Machine-learning estimates, not calculations

trigonal Ti6O(0001) covered by orthorhombic YGe(010) was studied in ML-estimated r2SCAN+rVV10, where its interface separation energy equals 3.17 J/m2.
cubic vanadium nitride (100) covered by fcc copper(110) was studied in ML-estimated r2SCAN+rVV10, where its interface separation energy equals 2.03 J/m2.